{"formula": "HfAs", "sg": "P6₃/mmc, No. 194", "xc": "ML-DFT (r2SCAN)", "mean linear thermal expansion at 300 K [ppm/K]": 8.5}